Estimated by a model fitted to DFT

With ML-predicted HSE06, we obtain for the boron–gallium complex (BC–GaC) in zinc blende carborundum an E_bind for B_{C}^{0} + Ga_{C}^{1+} ⇌ (B_{C}-Ga_{C})^{1+} (isolated defects minus complex) of 1.21 eV. Calculations on Al on Hf's site next to interstitial Hf in HfO2 (Pca21) with ML-predicted HSE06 yield an E_bind for Al_{Hf}^{1-} + Hf_{i}^{4+} ⇌ (Al_{Hf}-Hf_{i})^{3+} (isolated defects minus complex) of 2.1 eV. Calculations on the vacancy–nickel complex (V_{N}–Ni_{i}) in wurtzite gallium mononitride with surrogate HSE06 yield an E_bind for V_{N}^{1-} + Ni_{i}^{0} ⇌ (V_{N}-Ni_{i})^{1-} (isolated defects minus complex) of 1.69 eV. Calculations on the bismuth–lithium complex (Bi_{Ge}–Li_{i}) in germanium-I with ML-HSE06 yield an E_bind for Bi_{Ge}^{1+} + Li_{i}^{1+} ⇌ (Bi_{Ge}-Li_{i})^{2+} (isolated defects minus complex) of -0.28 eV.